ML-r²SCAN predicts that CuInHfSeS2 [Cmcm] has a valence-band hole effective mass of 0.58 mₑ.

ML-r²SCAN gives SrLu2Se4 [Pnma, no. 62] a r2SCAN-calculated ε_inf of 6.27.

ML-r²SCAN predicts that the (011) surface of Tb3MnB7 [Cmcm] has a WF of 3.42 eV.

ML-r²SCAN+rVV10 predicts that RaBiO2Br [Cm, no. 8] has a valence-band hole effective mass of 2.98 mₑ.

ML-r²SCAN+rVV10 predicts that Ni3Mn2NbO8 [P4mm] has an E_f of -1.87 eV/atom.

ML-r²SCAN+rVV10 with HSE06 band edges gives the cubic boron arsenide (110)/orthorhombic tin monosulfide (100) heterointerface a valence band offset (BAs relative to SnS) of 0.12 eV.

ML-r²SCAN+rVV10 predicts that cubic cobalt aluminide (110)/cubic potassium selenide (110) (remark: this method failed a lab check) has a work of interfacial separation of 0.82 J/m^2.

ML-r²SCAN gives the (110) surface of Al2TiGe [Fm-3m] a WF of 4.19 eV.

an ML model of a dielectric-dependent hybrid+SOC predicts that β-AlIn0.25Ga0.75O3/β-Al1.5In0.5O3 on β-Al0.5Ga1.5O3(−201) (remark: this method failed a lab check) has a valence band offset (β-AlIn0.25Ga0.75O3 relative to β-Al1.5In0.5O3) of -0.02 eV.

ML-r²SCAN+rVV10 predicts that amorphous Bi11Sb10Te70Se9 (remark: a learned potential made the glass) has a formation energy E_f of 0.01 eV/atom.

ML-r²SCAN predicts that titanium dissolved at low concentration in body-centered cubic technetium has an enthalpy of solution from the pure element of -1.32 eV.

ML-r²SCAN+rVV10 with HSE06 band edges gives Nb on Mg's site in CaMgSnSiP4 [Pc] (remark: further charges may be stable) a (0/-) defect level above the top of the valence band of 1.94 eV.

ML-HSE06 gives the (100) surface of Na2TiS3 [C2/m] (from the bulk band edges) an ionisation energy of 5.14 eV.

ML-r²SCAN predicts that the YIr2/SiGe(001) contact has an interfacial energy of 0.05 J/m^2.

ML-r²SCAN+rVV10 predicts that a neutral O vacancy in Mg3PON3 [Pmn21] (O-rich) has a formation energy E_f of 6.20 eV.

ML-r²SCAN gives RbTa5N6 [P63/mmc, no. 194] a B_0 of 241 GPa.

ML-r²SCAN+rVV10 with HSE06 band edges gives the H_i defect in ordered MoSe1.5S0.5 [P3m1, no. 156] (in the growth regime where the defect forms most readily) (remark: further charges may be stable) a formation energy with the Fermi level at midgap of 1.49 eV.

ML-r²SCAN+rVV10 with HSE06 band edges predicts that carbon(111) (diamond type) covered by Cu3Au(111) has a φ_Bn of 3.82 eV.

ML-r²SCAN gives a (100)-oriented surface of CaSeO4 (calcium selenate) [Cmcm, no. 63] an ionisation energy of 8.11 eV.

ML-r²SCAN+rVV10 with HSE06 band edges predicts that the hexagonal Yb3Si5(10-10)/rock-salt holmium nitride (100) interface (remark: this method failed a lab check; 4f levels left out) has a φ_Bn of -0.15 eV.

ML-r²SCAN+D3 predicts that gallium-germanium-silicon-selenium glass (5 at.% Ga, 15 at.% Ge, 10 at.% Si and 70 at.% Se) (remark: a learned potential made the glass) has an energy of formation of -0.26 eV/atom.

ML-r²SCAN predicts that the (103) LaMg8Ir4 surface [I4/mmm, no. 139] has a WF of 3.46 eV.

ML-r²SCAN predicts that the (001) surface of Sr2Rh3Sb2O2 [I4/mmm] has a WF of 2.34 eV.

ML-HSE06 predicts that the (010) BiSbO3 surface [Pnma, no. 62] (from the bulk band edges) has an ionisation energy of 5.37 eV.